formula  space group  functional  remark  predicted energy gap [eV]
AuZn<sub>2</sub>LuO<sub>4</sub>  P-3m1, No. 164  ML-HSEsol  -  2.3
Al<sub>3</sub>GaLi<sub>4</sub>O<sub>8</sub>  R-3m, No. 166  ML-QSGW  -  10.3
C<sub>15</sub>H<sub>10</sub>MnO<sub>7</sub>  C2/c, No. 15  ML-DFT-HSE06  -  3.2
Y<sub>3</sub>La<sub>9</sub>As<sub>2</sub>P<sub>4</sub>O<sub>2</sub>  P2<sub>1</sub>/c, No. 14  ML-DFT-HSE06  -  0.0
Ti<sub>12</sub>CdPb<sub>7</sub>S<sub>32</sub>  Cm, No. 8  ML-HSE06+D3  -  0.9
HfZrP4O14  P21/c  ML-DFT-HSE06  -  6.5
MnCa<sub>2</sub>F<sub>6</sub>  P-3m1, No. 164  ML-DFT-HSE06  -  6.0
Bi3O2S2F  R3m  ML-DFT-HSE06  -  1.7
Pd<sub>3</sub>Ir<sub>3</sub>Co<sub>2</sub>Ga  Cmmm, No. 65  ML-DFT-HSE06  -  0.0
Ag<sub>3</sub>Ac<sub>3</sub>TeS<sub>8</sub>  R-3m, No. 166  ML-DFT-HSE06  -  2.0
Ti<sub>5</sub>C<sub>4</sub>O<sub>2</sub>  R-3m, No. 166  ML-DFT-HSE06  -  0.0
Be<sub>7</sub>ZnTe<sub>16</sub>  P-1, No. 2  ML-DFT-HSE06  -  1.2
C<sub>16</sub>H<sub>14</sub>O<sub>6</sub>Zn  C2/m, No. 12  ML-DFT-HSE06  -  3.7
VAg<sub>2</sub>CsSe<sub>3</sub>S  C2, No. 5  ML-DFT-HSE06  -  1.5
Al<sub>5</sub>GaSb<sub>2</sub>P<sub>4</sub>  P-4m2, No. 115  ML-HSE06 with spin-orbit coupling  -  1.1
HgMgTe<sub>2</sub>  Pmn2<sub>1</sub>, No. 31  an ML model of an optimally tuned hybrid with spin-orbit coupling  -  1.5
La<sub>4</sub>Sr<sub>3</sub>O<sub>9</sub>  R3, No. 146  ML-DD-r²SCANH with spin-orbit coupling  -  5.7
Sm2Cu(TeO4)2(OH)4  P21/c  ML-DFT-HSE06  4f levels left out  4.0
Hg<sub>3</sub>Ag<sub>8</sub>Mg<sub>9</sub>Te<sub>16</sub>  Cmmm, No. 65  ML-DD-RSH-CAM with spin-orbit coupling  -  1.2
SnCuLa<sub>3</sub>Se<sub>7</sub>  P6<sub>3</sub>, No. 173  ML-DFT-HSE06  -  2.2
holmium oxyfluoride  P4/nmm, No. 129  ML-DFT-HSE06  4f levels left out  6.7
MoCr<sub>2</sub>S<sub>5</sub>  C2/m, No. 12  ML-DFT-HSE06  -  0.6
ScYTeO<sub>6</sub>  P-31c, No. 163  ML-DFT-HSE06  -  5.3
W<sub>2</sub>SiS<sub>6</sub>  P-3m1, No. 164  ML-HSE06 with spin-orbit coupling  -  1.1
BiGdS<sub>3</sub>  R3m, No. 160  ML-HSE06+D3  -  2.2
Mn<sub>2</sub>LiO<sub>3</sub>  P1, No. 1  ML-DFT-HSE06  -  1.7
InBS<sub>3</sub>  P2<sub>1</sub>/c, No. 14  ML-DFT-HSE06  -  2.6
C18H18Cu3N18Li2O6  P-1  ML-DFT-HSE06  -  3.0
MgK<sub>4</sub>Cs<sub>2</sub>P<sub>2</sub>Te  R-3m, No. 166  ML-GW (G₀W₀@r²SCAN)  -  2.2
ZnBeAs<sub>4</sub>  P4<sub>1</sub>, No. 76  ML-DFT-HSE06  -  1.6
CeCaTl<sub>2</sub>S<sub>4</sub>  Imma, No. 74  ML-DFT-HSE06  -  1.2
V<sub>3</sub>Np<sub>2</sub>Rb<sub>2</sub>O<sub>15</sub>  C2/c, No. 15  ML-DFT-HSE06  -  3.2